Q: What does ML-r²SCAN and r²SCAN+rVV10 give for KErTe2 in R-3m?
A: The low-frequency dielectric constant is 11.5.

Task: estimate the ML-r²SCAN+rVV10 with HSE06 band edges result for the YScO$_3$(100)/cubic ZrO$_2$(111) heterointerface, fit 2.
Answer: ΔE$_v$ (film relative to the substrate) -0.20 eV